# Output of a DFT surrogate for materials that may not exist (not simulated directly)

crystal, symmetry, case, method, remark, result
amorphous (ZnO)0.47(GeO2)0.3(WO3)0.23, -, -, ML-r2SCAN+rVV10, a learned potential made the glass, formation energy per atom (E_form) -1.86 eV/atom
Ca8AgN4, No. 87, -, ML-r2SCAN+rVV10, -, rigidity modulus 22.5 GPa
(041)-oriented LaHoNi4Bi3 surface, No. 21, -, ML-DFT-r2SCAN, -, workfunction 3.76 eV
CaSF, No. 64, "missing S atom, optimal growth conditions for forming the defect", ML-r2SCAN with HSE06 band edges, further charges may be stable, defect formation energy E^f for a mid-gap Fermi level 0.69 eV
"AlAs1−xPx (x = 0.625)/AlxGa1−xAs (x = 0.625) interface, (001) orientation, at the in-plane lattice constant of GaSb", -, -, ML-HSE06 + SOC, this method failed a lab check, CBO (second layer − the first layer) 0.25 eV
amorphous (SiO2)0.557(MgO)0.412(Sc2O3)0.031, -, -, ML-DFT-r2SCAN, a learned potential made the glass, estimated electronic gap counting tail states 4.35 eV
LaH2/Si (110) contact, -, -, ML-r2SCAN with HSE06 band edges, this method failed a lab check, n-type Schottky barrier height 0.33 eV
amorphous Si0.68Al0.32O0.736N0.736, -, -, ML-DFT-r2SCAN, a learned potential made the glass, low-frequency dielectric constant 7.6